Learned estimates of DFT results for real and hypothetical materials

With ML-DFT-r2SCAN, we obtain for a-Zr–B–N–O (50 at.% Zr, 9 at.% B, 34 at.% N and 7 at.% O, 2.405 g/cm3) (remark: a learned potential made the glass) a static dielectric constant of 17.9.
With ML-DFT-HSE06, we obtain for PtHf6Mo11O48 (Cm) an estimated bandgap energy of 2.58 eV.
With ML-DFT-r2SCAN, we obtain for TiGa2 (Cmcm) an E_form of -0.45 eV/atom.
Calculations on the In0.5Ga0.5As0.875Sb0.125/InAs interface, (001) orientation, at the in-plane lattice constant of InAs with ML-HSE06 + spin-orbit coupling (remark: this method failed a lab check) yield a ΔEv (In0.5Ga0.5As0.875Sb0.125 relative to InAs) of 0.24 eV.
With ML-DFT-HSE06, we obtain for amorphous silicon magnesium oxide (Mg/(Si+Mg) = 0.27) (remark: a learned potential made the glass) an estimated bandgap energy with band tails included of 5.57 eV.
With ML-evGW0, we obtain for AgZn2InS4 (I-4) an estimated bandgap energy of 2.40 eV.
With ML-r²SCAN+rVV10, we obtain for a Co (0001) coating on Si-ended CoSi (111) (FeSi type) (remark: this method failed a lab check) a work of separation W_sep of 3.82 J/m^2.
Calculations on Br on Se's site in BaAg2SnSeS3 (P1) with ML-r²SCAN+rVV10 with HSE06 band edges (remark: further charges may be stable) yield a charge-state transition level (0/-1) referenced to the VBM of 0.59 eV.
With ML-DFT-HSE06, we obtain for substitutional nickel on the aluminum site (NiAl) in CdAlSbS (R3m) (remark: further charges may be stable) a charge-state transition level (0/-1) referenced to the VBM of 0.31 eV.
Calculations on NaY3CdO6 (P41212) with ML-DFT-HSE06 yield an estimated bandgap energy of 4.58 eV.
With ML-r²SCAN with HSE06 band edges, we obtain for substitutional tin on the indium site (SnIn) in ordered In0.5Ga0.5N (I-42d) (remark: further charges may be stable) a charge-state transition level (0/-1) referenced to the VBM of 2.08 eV.
Calculations on Ag40TiSi7O32 (Cm) with ML-r²SCAN and HSE06 yield a high-frequency dielectric constant of 5.42.
With ML-r²SCAN on a learned potential's paths, we obtain for migration of the gold vacancy in Rh2Au6Cu (Fmmm) (path: the easiest) an activation barrier for hopping of 0.65 eV.
Calculations on Pnma CaZrO3 (100) with a Fd-3m ZrW2 (110) overlayer with ML-r²SCAN+rVV10 (remark: this method failed a lab check) yield a work of separation W_sep of 2.46 J/m^2.
Calculations on the (0001) surface of Zr10ON10 (R3m) with ML-DFT-r2SCAN yield a workfunction of 5.22 eV.
Calculations on an Al (001) coating on IrO2 (100) (rutile type) with ML-r²SCAN+rVV10 (remark: this method failed a lab check) yield a work of separation W_sep of 4.77 J/m^2.
With ML-r²SCAN+rVV10, we obtain for an Os (0001) coating on Nb2C (01−11) (anti-CdI2 type) (remark: this method failed a lab check) a work of separation W_sep of 4.80 J/m^2.
Calculations on amorphous magnesium silicon gallium oxide (Si/(Mg+Si+Ga) = 0.21, Ga/(Mg+Si+Ga) = 0.05) with ML-r²SCAN with HSE06's shift (remark: a learned potential made the glass; this method failed a lab check) yield an estimated Tauc gap of 4.76 eV.
Calculations on CdTmAsO (Pca21) with ML-r²SCAN+rVV10 yield an E_form of -1.98 eV/atom.
With ML-DFT-r2SCAN, we obtain for La6Mg5CuAg (I4/mmm) an estimated bandgap energy of 0.00 eV.
Calculations on Al3Si on amorphous HfSiO4 with ML-DFT-r2SCAN (remark: a learned potential made the glass) yield a work per unit area to separate the interface without relaxation of 1.40 J/m^2.
Calculations on Fe5AuO2F12 (Cm) with ML-r²SCAN+U and HSE06 yield a high-frequency dielectric constant of 3.07.
Calculations on a dilute Si solute in Sr (P63/mmc) with ML-DFT-r2SCAN yield a dissolution energy from the elemental solute of -0.28 eV.
With ML-r²SCAN+rVV10, we obtain for TaOsSe4 (2L) (remark: this method failed a lab check) an ideal work of separation of 0.356 J/m^2.